Machine-learning estimates, not calculations

crystal; space group; case; theory; result
beta-Ga2O3; C2/m; pair made of a Sr substitutional on Ga and a Ca substitutional on Ga (Sr_Ga–Ca_Ga); ML-predicted HSE06; binding energy E_b (energy cost of separating the pair) for (Ca_Ga-Sr_Ga)^× from Ca_Ga^× + Sr_Ga^× 0.54 eV
hexagonal La2O3; -; pair made of a Zr substitutional on La and a Ba substitutional on La (Zr_La–Ba_La); ML-predicted HSE06; binding energy E_b (energy cost of separating the pair) for (Ba_La-Zr_La)′ from Ba_La′ + Zr_La^× 0.28 eV
Ge; -; pair made of a Li interstitial and a substitutional Au impurity (Li_i–Au_Ge); ML-HSE06; binding energy E_b (energy cost of separating the pair) for (Au_Ge-Li_i)^× from Au_Ge′ + Li_i^• 0.56 eV
hafnon (HfSiO4); -; pair made of a Ti substitutional on Hf and a Re substitutional on Hf (Ti_Hf–Re_Hf); estimated HSE06; binding energy E_b (energy cost of separating the pair) for (Re_Hf-Ti_Hf)′′′ from Re_Hf′′ + Ti_Hf′ -0.17 eV
wurtzite AlN; P63mc; Ag on Al's site next to a vacancy of Al; ML-predicted HSE06; binding energy E_b (energy cost of separating the pair) for (Ag_Al-V_Al)′′′′′ from Ag_Al′′ + V_Al′′′ -2.01 eV
CaF2; Fm-3m; interstitial C next to interstitial N; estimated HSE06; binding energy E_b (energy cost of separating the pair) for (C_i-N_i)′′ from C_i′ + N_i′ -0.13 eV
2H-WS2; -; pair made of an Y substitutional on W and a Se substitutional on S (Y_W–Se_S); surrogate HSE06; binding energy E_b (energy cost of separating the pair) for (Se_S-Y_W)′ from Se_S^× + Y_W′ 0 eV
ordered Hf0.5Zr0.5O2; Pc; pair made of a Re substitutional on Zr and a C substitutional on Hf (Re_Zr–C_Hf), an ordered alloy; ML-HSE06; binding energy E_b (energy cost of separating the pair) for neutral defects 0.57 eV
α-Al2O3; R-3c; pair made of a Se substitutional on O and a P substitutional on O (Se_O–P_O); estimated HSE06; binding energy E_b (energy cost of separating the pair) for (P_O-Se_O)^× from P_O^× + Se_O^× 0.66 eV
alpha-SnO; P4/nmm; pair made of a Na substitutional on Sn and a Be substitutional on Sn (Na_Sn–Be_Sn); surrogate HSE06; binding energy E_b (energy cost of separating the pair) for E_F at the VBM 0.36 eV
3C-SiC; F-43m; pair made of a Be substitutional on Si and a B substitutional on C (Be_Si–B_C); ML-predicted HSE06; binding energy E_b (energy cost of separating the pair) for (B_C-Be_Si)′ from B_C^× + Be_Si′ 1.58 eV
diamond cubic Si; Fd-3m; Bi on Si's site next to interstitial Fe; ML-estimated HSE06; binding energy E_b (energy cost of separating the pair) for (Bi_Si-Fe_i)^× from Bi_Si^× + Fe_i^× 0.09 eV